Estimates, from a fitted model

Columns: ML-estimated transverse sound velocity [m/s]; ML-estimated formation enthalpy [eV/atom]; ML-estimated Debye θ [K]; ML-estimated melting temperature [kelvin]
TeBr4 | 1151, -0.39, 113, 450
Zr2Mn | 1978, -0.13, 263, 1500
LiMgBr3 | 1862, -1.83, 213, 760
InAs0.02P0.98 (F-43m) | 2628, -0.36, 301, 1300
Zr1.064Hf0.056Ni0.98Sb0.9 | 2768, -0.78, 332, 1800
Zr3Ni2 | 2155, -0.40, 257, 1400
Rb2CuBr4 | 1250, -1.41, 125, 660
LuSbRu | 2313, -0.75, 262, 2000
Cd1.11Hg0.89Si0.44Sn0.55Bi0.01 | 1352, 0.03, 144, 520
Cu2.6Ag0.4SbSe4 | 1932, -0.21, 226, 840
LuPt2 | 2121, -1.01, 247, 2400
Ca0.03Eu0.97Rb1.82Sb2 | 1391, -0.81, 135, 1100
Ca2MgSb2 | 2497, -0.98, 263, 1400
NaGaC4S4 | 1753, -0.11, 200, 650
BaBe2Sb2 | 2492, -0.49, 279, 1600
ZnZrNi2Sb2 | 2576, -0.60, 310, 1400
Cr2C | 4311, -0.16, 662, 1900
TlAlSi2O6 | 3003, -2.87, 401, 1300
Ti3InCN | 4336, -1.13, 558, 2200
Ru2AlTi | 3747, -0.77, 472, 2200
NdCO3 | 2838, -2.75, 405, 1600
orthorhombic CaGeSn (Pnma, #62) | 2366, -0.50, 264, 1100
Zr3GeC2 | 4189, -1.02, 560, 2700
ScSnS3 | 2419, -1.33, 258, 1300